Predictions of a model fitted to DFT for materials that may not exist.

Compound, Symmetry, Method, Predicted energy band gap [eV]
BAl2S4, P1, ML-HSE06, 3.00
Sr5La2Mn4Ge3Pd19, P3, ML-HSE06, 0.00